A machine-learned model estimated all of the following values to approximate the stated functional; they are not calculations or measurements. Some random noise has been added.

Within surrogate hybrid DFT (HSE06), the incremental binding energy (separate cluster and interstitial minus the combined complex, all neutral) for an extra Ti atom between lattice sites trapped by the vacancy-dopant cluster Ga2V in diamond-cubic germanium comes to 2.25 eV.
[surrogate hybrid DFT (HSE06)] The pair binding energy (> 0 is attractive) for neutral pair from neutral constituents for the In_Si-Na_Si associate in silicon is 1.3 eV.
Turning to an iron interstitial defect adjacent to phosphorus on a lattice site in germanium, the surrogate hybrid DFT (HSE06) binding energy Eb (neutral pair from neutral constituents, isolated defects minus complex) amounts to 0.7 eV.
The table lists the surrogate hybrid DFT (HSE06) pair binding energy for neutral pair from neutral constituents (positive = bound) for La(Ge)–Zn(i) in Ge as about 2.4 eV.
Here the complex binding energy for neutral pair from neutral constituents (> 0 is attractive) for the N_Ge–Hfᵢ center in diamond-cubic germanium is given by surrogate hybrid DFT (HSE06) as 2.7 eV.
Result for the complex formed by a Br dopant on a Si site and an Ag dopant on a Si site in zincblende Si0.5Ge0.5 (F-43m, #216, alloy with ordered site occupancy), surrogate hybrid DFT (HSE06) level, binding energy (positive if they attract) (between neutral defects): 1.6 eV.
Method: surrogate hybrid DFT (HSE06); property: pair binding energy (> 0 is attractive) for neutral defects; structure: Cd on Ge's site next to interstitial O in zinc-blende SiGe (F-43m, an ordered alloy); value: 0.8 eV.
For the (Pt_{Ge} + Hf_{i}) complex in zinc-blende SiGe (ordered alloy structure), the binding energy (positive if they attract) (between neutral defects) expected from surrogate hybrid DFT (HSE06) is 2.0 eV.
With exchange and correlation described by surrogate hybrid DFT (HSE06), the sequential binding energy (energy with which the preformed neutral cluster holds one further neutral interstitial) for Nb at an interstitial site held at the B2V complex in diamond cubic silicon (Fd-3m, no. 227) is 3.80 eV.
